Machine-learning estimates, not calculations

We ran surrogate r2SCAN+rVV10 on orthorhombic ScGe2(010) deposited on hexagonal Co(0001) and found that its work per unit area to separate the interface into two free surfaces is 3.6 J m-2.